These calculated values have been blurred a little, so none is exact

Within approximate r2SCAN, the interstitial Be atom with charge +2 in YOF (rhombohedral) is found to have a migration barrier (within the (0 0 1) plane) of 1.05 eV.
Sn on Hf's site next to W on Hf's site in monoclinic HfO2 was studied in approximate HSE06, where its transition level above valence band (+1/0) equals 3.24 eV.
A nearest-neighbor pair of a Ti atom occupying a Zr site and substitutional Ca on the Zr sublattice in baddeleyite (ZrO2) was studied in approximate HSE06 (remark: the host may rearrange around Ca_Zr–Ti_Zr(0); the host may rearrange around Ca_Zr(0)), where its binding energy (positive if they attract) (between neutral defects) equals 0.08 eV.
Within approximate HSE06, C on the O sublattice in the first coordination shell of the Sr_Hf substitutional defect in HfZrO4 [Pc] (an ordered alloy) (remark: C_O–Sr_Hf(+4) may not be converged; the host may rearrange around C_O–Sr_Hf(+2)) is found to have a transition level for +4/+2 relative to the VBM of 2.92 eV.
Al substituting for Si immediately neighbouring La substituting for Hf in zircon-type HfSiO4 was studied in approximate HSE06 (remark: Al_Si–La_Hf can rearrange into a lower defect), where its reaction energy gain for Al_Si(0) + La_Hf(-1) → Al_Si–La_Hf(-1) equals 0.09 eV.
Within approximate HSE06, a single B atom replacing Si in the first coordination shell of C substituting for O in quartz (SiO2) [P3221] (remark: B_Si–C_O(-3) has rearranged away from the named sites; B_Si–C_O(-3) may not be converged) is found to have a complex binding energy, B_Si(-1) + C_O(-2) → B_Si–C_O(-3) of -1.92 eV.
Substitutional N on the C site in the first coordination shell of a single S atom replacing C in 4H-SiC was studied in approximate HSE06 (remark: at or just beyond a band edge in HSE06), where its 0/-1 charge-state transition energy above the VBM equals 2.64 eV.
Within approximate HSE06, a complex of a single F atom replacing O and the P-on-Si substitution at nearest-neighbour separation in orthorhombic Si2N2O is found to have a charge transition level (+2/+1) below the conduction band minimum of 4.68 eV.
Co-site Ag with an adjacent Co vacancy in Co [P63/mmc] (hcp) was studied in approximate r2SCAN, where its hopping barrier for long-range diffusion (within the (0 0 1) plane) equals 1 eV.
Within approximate HSE06, the H_i-H_i pair in theta-Al2O3 [C2/m] is found to have a binding energy evaluated at the conduction band's bottom of 0.06 eV.
Within approximate HSE06, the P_In-P_In pair in zinc-blende InP is found to have a 0/-2 charge-state transition energy above the VBM of 1.4 eV.
Within approximate HSE06, a complex of Hf substituting for In and a W_In substitution in bixbyite In2O3 (remark: Hf_In–W_In(+4) may not be converged) is found to have a (+4/+3) level measured from the valence band maximum of 2.15 eV.
Within approximate HSE06, a single N atom replacing As next to the Te_As substitutional defect in ZB GaAs (remark: the host may rearrange around N_As–Te_As(-1); at or just beyond a band edge in HSE06) is found to have a +1/-1 level below the conduction band minimum of -0.39 eV.
Within approximate HSE06, Fe_Sc–V_Sc pair with charge -3 in Sc2O3 (bixbyite, unpaired electrons: 5) is found to have an activation energy for migration (in all three dimensions) of 2.07 eV.
Within approximate HSE06, P hopping via vacancies in AlN [P63mc] (wurtzite, on N's site, paired with a vacancy of N, charge +1) is found to have a kinetic barrier to long-range diffusion (within the (0 0 1) plane) of 4.94 eV.
Nb on the Ti site next to a V_Ti vacancy in tetragonal SrTiO3 was studied in approximate HSE06 (remark: sensitive to the host's soft mode; the perfect host can distort, which the reference lacks; Nb_Ti–v_Ti can rearrange into a lower defect; v_Ti can rearrange into a lower defect), where its fixed-charge binding energy (q = -3) equals 0.08 eV.
The first-neighbour pair formed by Sn occupying one Ga site and substitutional Be on the Ga site in β-Ga2O3 was studied in approximate HSE06, where its binding energy (positive if they attract) (between neutral defects) equals 3.96 eV.
Within approximate HSE06, the P_N-V_N complex in wurtzite GaN [P63mc] is found to have a thermodynamic charge transition level (+1/0) from the valence band of 2.99 eV.
Within approximate HSE06, a V_Y vacancy beside a V_O vacancy in C-type Y2O3 is found to have a binding energy (positive if they attract) (between neutral defects) of 5.72 eV.
Within approximate r2SCAN, Ta_i^0 in WSe2 (bulk 2H, unpaired electrons: 5) (remark: If the spin changes on the way, to 1 unpaired electrons, the barrier in r2SCAN could be as low as 1.43 eV; If the spin changes on the way, to 3 unpaired electrons, the barrier in r2SCAN in the smaller cell could be as low as 1.36 eV) is found to have a long-range migration barrier (within the (0 0 1) plane) of 1.84 eV.
Cu on Zn moving with a neighbouring V_Zn carrying total charge -2 in zinc-blende ZnS (unpaired electrons: 1) was studied in approximate HSE06, where its migration barrier (in all three dimensions) equals 0.84 eV.
The nearest-neighbour pair of an interstitial Si atom and the B_Si substitutional defect in silicon was studied in approximate HSE06, where its +1/-1 level relative to the VBM equals 0.85 eV.
Ge_C with a neighbouring V_C, q = -2 in C [Fd-3m] (diamond-cubic) was studied in approximate HSE06, where its migration barrier (in all three dimensions) equals 8.62 eV.
Al interstitial with charge +1 in GeO2 [P3121] (α-quartz) was studied in approximate r2SCAN, where its migration barrier (in all three dimensions) equals 2.45 eV.
Within approximate HSE06, a nearest-neighbor pair of oxygen on the nitrogen site and aluminum replacing a silicon atom in β-Si3N4 [P63/m] is found to have a binding energy of the complex formed via Al_Si(-1) + O_N(+1) → Al_Si–O_N(0) of 1.49 eV.
Within approximate HSE06, an O vacancy beside Ge on the La site in hexagonal La2O3 is found to have an energy gain upon Ge_La(+1) + v_O(+2) → Ge_La–v_O(+3) of 0.37 eV.
The N interstitial carrying total charge -3 in ZrSiO4 [I41/amd] (zircon-type) was studied in approximate r2SCAN, where its rate-limiting migration barrier (in all three dimensions) equals 1.54 eV.
Within approximate HSE06, a Na atom occupying a Zn site paired with a vacant Zn site in wurtzite ZnO is found to have a transition level below conduction band (-2/-3) of 1.09 eV.
Hf at a site normally held by In with a single W atom replacing In as its nearest neighbour in crystalline InGaZnO4, with Ga and Zn ordered in rows was studied in approximate HSE06 (remark: Hf_In–W_In(+4) may not be converged; W_In(+3) may not be converged), where its pair binding energy for a Fermi level at the valence band's top equals -0.07 eV.
Within approximate HSE06, As in place of one Si atom next to substitutional Sb on the Si sublattice in SiGe, ordered as zinc blende (the real alloy is random) is found to have a binding energy (positive if they attract) (Fermi level at mid-gap) of -0.3 eV.
Within approximate HSE06, one N atom in place of a host P atom and O occupying one P site side by side in zinc-blende GaP [F-43m] is found to have a transition level above valence band (0/-1) of 1.66 eV.
Within approximate HSE06, Te on As's site next to Te on As's site in In0.5Ga0.5As, with In and Ga in alternate (001) planes (the real alloy is mostly random) is found to have a reaction energy gain for Te_As(+1) + Te_As(+1) → Te_As–Te_As(+2) of -0.26 eV.